Estimated by a model fitted to DFT

| Crystal | Symmetry | Case | Theory | Remark | Result |
|---|---|---|---|---|---|
| o-HfO2 | Pca21 | C-on-Hf substitution with one As atom in place of a host Hf atom as its nearest neighbour | surrogate HSE06 | shallow levels aren't counted | CBM-referenced depth of ε(-1/-3) 1.77 eV |
| α-Al2O3 | - | H interstitial in the first coordination shell of Be substituting for Al | ML-predicted HSE06 | - | pair binding energy at total charge +2 0.38 eV |
| cubic Sc2O3 | Ia-3 | extra Co atom between lattice sites with one Ge atom in place of a host Sc atom as its nearest neighbour | ML-predicted HSE06 | - | binding energy (positive if they attract) (Ge_Sc(-1) + Co_i(-1) → Ge_Sc–Co_i(-2)) 1.19 eV |
| 3C-SiC | F-43m | O_C-Co_i pair | surrogate HSE06 | - | binding energy (positive if they attract) (Fermi level at the conduction band's bottom) 1.2 eV |
| InGaZnO4 | P2/m | nearest-neighbor pair of yttrium replacing a gallium atom and magnesium at a zinc site, an ordered alloy | estimated HSE06 | - | neutral binding energy 0.01 eV |
| wurtzite ZnO | - | first-neighbour pair formed by the Cl-on-O substitution and Mo substituting for Zn | ML-estimated HSE06 | - | charge-neutral pair binding energy -0.37 eV |
| wurtzite GaN | - | Fe on Ga's site next to La on Ga's site | ML-predicted HSE06 | - | fixed-charge binding energy (q = -1) 0.18 eV |
| bixbyite In2O3 | - | Hf on In's site next to interstitial Fe | surrogate HSE06 | shallow levels aren't counted | transition level above valence band (+2/+1) 2.14 eV |
| diamond cubic Si | Fd-3m | single Pt atom replacing Si paired with the Ni_i defect at nearest-neighbour distance | surrogate HSE06 | - | binding energy (positive if they attract) (Fermi level at the conduction band's bottom) 0.55 eV |
| GaSb | F-43m | interstitial Pd atom, q = 0, zinc-blende | estimated r2SCAN | - | migration enthalpy 0.25 eV |
| tetragonal SrTiO3 | I4/mcm | single Cu atom replacing Ti with a single Y atom replacing Ti as its nearest neighbour | surrogate HSE06 | - | defect-pair binding energy for Cu_Ti(+1) + Y_Ti(-1) + h⁺ → Cu_Ti–Y_Ti(+1) 0.32 eV |
| hexagonal La2O3 | - | complex of the O vacancy and a single Sb atom replacing La at nearest-neighbour separation | surrogate HSE06 | - | binding energy (attraction positive) for Sb_La(-2) + v_O(+1) → Sb_La–v_O(-1) 1.2 eV |
| wurtzite AlN | - | C on Al's site next to Y on Al's site | ML-HSE06 | - | reaction energy gain for C_Al(-3) + Y_Al(0) → C_Al–Y_Al(-3) 1.04 eV |
| diamond | - | Cl_C-O_i pair | estimated HSE06 | - | stabilization energy of the pair in Cl_C(0) + O_i(0) → Cl_C–O_i(0) 4.62 eV |
| ZnS | F-43m | Be_Zn-V_Zn pair with charge -2, zinc-blende | estimated HSE06 | - | migration barrier 1.61 eV |
| β-Si3N4 | - | first-neighbour pair formed by Mg substituting for Si and the Sr-on-Si substitution | ML-estimated HSE06 | shallow levels aren't counted | position of the -1/-2 level above the VBM 1.76 eV |
| GeO2 | - | Se atom at an interstitial site with charge -2, α-quartz | surrogate r2SCAN | - | diffusion barrier 0.77 eV |
| beta-Ga2O3 | C2/m | interstitial Li next to interstitial O | surrogate HSE06 | - | binding energy in the neutral charge state 1.56 eV |
| hafnon, HfSiO4 | - | vacancy-assisted Se on O sites (with V_O), q = 0 | ML-estimated HSE06 | - | kinetic barrier to long-range diffusion 4.37 eV |
| Hf0.5Zr0.5O2 in hafnia's polar orthorhombic form, with Hf and Zr in alternate (001) planes | - | Zn_Hf-Co_i pair | surrogate HSE06 | - | pair binding energy at total charge 0 1.58 eV |
| monoclinic ZrO2 | - | complex of fluorine on the oxygen site and a carbon interstitial | estimated HSE06 | shallow levels aren't counted | thermodynamic -1/-3 level above the valence band 5.15 eV |
| CaF2 | Fm-3m | bromine atom occupying a fluorine site paired with an extra, interstitial calcium atom | estimated HSE06 | - | binding energy (positive if they attract) (Br_F(+1) + Ca_i(+2) → Br_F–Ca_i(+3)) -0.53 eV |
| BN | - | 0 state of diffusing Nb interstitials, zinc-blende | surrogate r2SCAN | - | long-range migration barrier 2.15 eV |
| α-quartz SiO2 | P3221 | B in place of one Si atom paired with a P atom occupying an O site | ML-estimated HSE06 | - | energy released by the reaction B_Si(-1) + P_O(+1) → B_Si–P_O(0) 2.76 eV |